{"compound": "melt-quenched amorphous Ge49Te4S47 (at.%)", "method": "ML-r2SCAN+rVV10", "remark": "a learned potential made the glass", "mean bond length ⟨d⟩ [Å]": 2.38}